Task: estimate the ML-r2SCAN+rVV10 with HSE06 band edges result for P-421m BaSe3(001) with a Pnma TiSi(210) overlayer (remark: this method failed a lab check).
Answer: electron barrier 0.60 eV

Task: estimate the ML-r2SCAN+rVV10 with HSE06 band edges result for Fm-3m CaSe(100) with a P-6m2 WN(0001) overlayer (remark: this method failed a lab check).
Answer: electron barrier 0.45 eV

Task: estimate the ML-r2SCAN+rVV10 with HSE06 band edges result for P-3m1 Li2CeN2(0001) with a Pm-3m Ti3AlN(110) overlayer (remark: this method failed a lab check).
Answer: electron barrier 0.62 eV

Task: estimate the ML-r2SCAN+rVV10 with HSE06 band edges result for F-43m ScPtSb(100) with a P-6m2 TaN(10-10) overlayer (remark: this method failed a lab check).
Answer: electron barrier 0.96 eV

Task: estimate the ML-r2SCAN+rVV10 with HSE06 band edges result for C2/c Nb2O5(100) with a Fm-3m Pd(110) overlayer (remark: this method failed a lab check).
Answer: electron barrier 0.52 eV

Q: What does ML-r2SCAN+rVV10 with HSE06 band edges give for Im-3m Ta(100) on I-42m Cu2ZnGeSe4(101) (remark: this method failed a lab check)?
A: The electron barrier is 0.20 eV.

Q: What does ML-r2SCAN+rVV10 with HSE06 band edges give for P21/m V2O5(001) with a P63/mmc Cd(0001) overlayer (remark: this method failed a lab check)?
A: The electron barrier is 0.35 eV.

Task: estimate the ML-r2SCAN+rVV10 with HSE06 band edges result for I41/amd Sn(100) on P21/c Ba3P14(011) (remark: this method failed a lab check).
Answer: electron barrier 0.85 eV